Surrogate-model predictions

When V$_{Si}$-mediated Ti$_{Si}$ diffusion in 3C-SiC (neutral charge state) is calculated with ML-r2SCAN, the migration barrier is 5.29 eV.